Predictions of a model fitted to DFT for known or invented materials (not simulated directly):

## β-(AlxGa1−x)2O3 (x = 0.625)/β-AlxIn1−xGaO3 (x = 0.75) heterojunction (substrate: β-Ga2O3(−201))
an ML model of a dielectric-dependent hybrid with spin–orbit coupling results
remark: this method failed a lab check
barrier height for holes going from β-Al1.25Ga0.75O3 to β-Al0.75In0.25GaO3: -0.33 eV

## In0.5625Ga0.4375P/In0.25Al0.125Ga0.625As on AlAs0.9375P0.0625(001)
ML-HSE06 with spin–orbit coupling results
remark: this method failed a lab check
barrier height for electrons going from In0.5625Ga0.4375P to In0.25Al0.125Ga0.625As: -0.22 eV

## CdZn11W12O48 (C2)
ML-r2SCANh results
heat of formation: -2.10 eV per atom

## CuInSiS4 (I-4), (100) surface
ML-r2SCAN results
ionization energy: 6.09 eV

## Sc5SeSi5 (C2/m), Si–Se antisite pair, charge: 0
ML-r2SCAN results
formation energy of a pair of neighbouring anti-site defects: 0.44 eV

## W(110) on ZrSi(111) (FeB structure)
ML-r2SCAN+rVV10 results
remark: this method failed a lab check
work of separation W_sep: 4.22 J m-2

## NiSnF4 (P31)
ML-r2SCAN+U results
hole effective mass m_p*: 4.1 m_0

## MnGaSn2Sb3 (C2/m)
ML-r2SCAN+rVV10 results
estimated band gap: 0.00 eV